# ML estimates for materials that may not exist (not calculations)

ML-r2SCAN meta-GGA run on Si₃InGa₃ (P6₃/mmc, No. 194) finished: ε1 at 633 nm = -9.5
ML-r2SCAN meta-GGA run on Y₂Pd₄TlSi₃ (P-4m2, No. 115) finished: ε1 at 633 nm = -4.9
ML-r2SCAN meta-GGA run on La₄PdSi₃ (Pmm2, No. 25) finished: ε1 at 633 nm = 2.7
ML-r2SCAN meta-GGA run on Li₄RuSi (P4/nmm, No. 129) finished: ε1 at 633 nm = -3.7
ML-r2SCAN meta-GGA run on SrMnN2 (Pbca) finished: ε1 at 633 nm = 3.8
ML-r2SCAN meta-GGA run on Pt₁₂In₃S (P4/mmm, No. 123) finished: ε1 at 633 nm = -0.7
ML-r2SCAN meta-GGA run on Sc2Pd (Pnma) finished: ε1 at 633 nm = -1.4
ML-r2SCAN+rVV10 run on ZrTiB4 (P6/mmm) finished: ε1 at 633 nm = 1.9
ML-r2SCAN meta-GGA run on NaAlAu₄ (P6/mmm, No. 191) finished: ε1 at 633 nm = -12.8
ML-r2SCAN meta-GGA run on AlIn₄Cu₄Ag₃SbAu₄ (R-3m, No. 166) finished: ε1 at 633 nm = -18.0
ML-r2SCAN meta-GGA run on VSb₃Zn₄ (Pmmm, No. 47) finished: ε1 at 633 nm = 10.8
ML-r2SCAN meta-GGA run on La₅MgZn₆ (Immm, No. 71) finished: ε1 at 633 nm = -6.9
ML-r2SCAN meta-GGA run on AgCu₂Sn₈ (Pmmm, No. 47) finished: ε1 at 633 nm = -29.7
ML-r2SCAN meta-GGA run on Sb₂PtSi (P2₁/m, No. 11) finished: ε1 at 633 nm = 8.6
ML-r2SCAN meta-GGA run on Ta₂Be (I4/mcm, No. 140) finished: ε1 at 633 nm = 1.7
ML-r2SCAN meta-GGA run on CaZn₂Ir₃ (P6/mmm, No. 191) finished: ε1 at 633 nm = -14.2
ML-r2SCAN meta-GGA run on Mo₂Ru₅InSi₂ (P4/mbm, No. 127) finished: ε1 at 633 nm = 8.5
ML-r2SCAN meta-GGA run on La₈Mn₃FeSi₈ (Pma2, No. 28) finished: ε1 at 633 nm = 4.9
ML-r2SCAN+rVV10 run on Au₂Sb₃S₃Se₂ (P4₂/n, No. 86) finished: ε1 at 633 nm = 11.0
ML-r2SCAN meta-GGA run on Sc₃NiC (Cmcm, No. 63) finished: ε1 at 633 nm = 2.5
ML-r2SCAN+rVV10 run on Au4PtPTe2 (Amm2) finished: ε1 at 633 nm = 3.9
ML-r2SCAN meta-GGA run on Ra₃InTe₂O₉ (Pmm2, No. 25) finished: ε1 at 633 nm = 2.8
ML-r2SCAN meta-GGA run on CaSc₂Ga₆ (P6/mmm, No. 191) finished: ε1 at 633 nm = 2.7
ML-r2SCAN meta-GGA run on Ba₂Mg₃PtAu₄ (P-4m2, No. 115) finished: ε1 at 633 nm = -8.3